Compound	Symmetry	Case	Theory	Remark	Result
P4/nmm Bi2OS2(001) on P-4m2 HgCdTe2(001) [zincblende (100)]	-	-	ML-r2SCAN+rVV10	this method failed a lab check	work of separation W_sep 0.32 J m-2
amorphous Pt86Nb11Hf3 oxide	-	-	ML-r2SCAN+rVV10	a learned potential made the glass	E 77 GPa
Bi7IrO32P8	P1	-	ML-r²SCAN	-	estimated bandgap 1.44 eV
ZrPt3 on 4H-SiC(0001)	-	-	ML-r²SCAN	-	interface energy 1.25 J m-2
N3Na2Re	Pm	at 300 K	ML-r²SCAN	-	isotopically pure κph 4.2 W m-1 K-1
film of tetragonal YSi2(103) on cubic TiC(100)	-	-	ML-r2SCAN+rVV10	this method failed a lab check	work of separation W_sep 1.87 J m-2
AgLaOPo	P4/nmm	-	ML-r²SCAN	-	static εr 22.4
a-Se0.37Ge0.24Sb0.21Te0.18	-	-	ML-r²SCAN	a learned potential made the glass	static dielectric constant 25.7
Bi	R-3m	dilute Sr solute	ML-r2SCAN+rVV10	-	dissolution energy from the elemental solute -1.23 eV
YIn3 contact to Ge(111)	-	-	ML-r²SCAN	-	interface energy 0.36 J m-2
Al3CrW2O12	R3	-	ML-r2SCAN+U+rVV10	-	E_form -2.69 eV/atom
BiIn2O8Ru	Cmmm	-	ML-r²SCAN	without LO-TO splitting	top zone-centre optical mode 742 1/cm
NiO2SeSrTe2	P-1	-	ML-r²SCAN	-	E_form -1.25 eV/atom
AgAlS4Sn	P1	-	ML-r²SCAN	-	valence-band hole effective mass 1.90 m0
amorphous C35Ge22Se43	-	-	ML-r2SCAN+rVV10	a learned potential made the glass	mass density 4.25 g/cm^3
Ru2Y3Zn9	Immm	-	ML-r2SCAN+rVV10	-	elastic shear modulus 46.0 GPa